None of the values below was calculated or measured; each is a machine-learned estimate of what the named method would yield. Some random noise has been added.

In the surrogate HSE06 description of the vacancy-centred Mg3BV cluster in Ge, the cluster binding energy (isolated neutral vacancy and dopants minus the neutral cluster) is 2.5 eV.
Surrogate r2SCAN+rVV10 predicts the relaxed work of separation (cost per unit area of detaching the film, with the impurity on the more favourable face) for Be(0001)/B-ended NbB2(0001) (aluminium diboride structure) with 13.7 S atoms per square nanometre between film and substrate (remark: this method has passed no lab check, and failed one on pairs that react) to be 1.2 J/m2.
Applied to the Se-on-Te substitution paired with the Cr interstitial at nearest-neighbour distance in zinc-blende ZnTe, surrogate HSE06 gives the association energy (energy released on pairing, with all species neutral) as about 0.5 eV.
With surrogate HSE06, the association energy (energy released on pairing, with all species neutral) for the nearest-neighbour configuration of Re occupying one Al site and H occupying one N site in wurtzite AlN is about 0.90 eV.
Property: interstitial detachment energy (cost of moving the added interstitial far from the cluster, all species neutral); system: an interstitial Fe atom attached to a vacancy whose nearest neighbours include three B in Si (Fd-3m); surrogate HSE06 value: 3.4 eV.
With the surrogate HSE06 functional, the neutral-state binding energy for a pair of adjacent defects in rhombohedral LaAlO3 comprising the S interstitial and the Be_La substitutional defect works out to about 3.2 eV.
For the 1NN complex of a single Sn atom replacing Si with the Ti_i defect in Si (Fd-3m) (remark: all defects neutral), the pair binding energy expected from surrogate HSE06 is 0.45 eV.
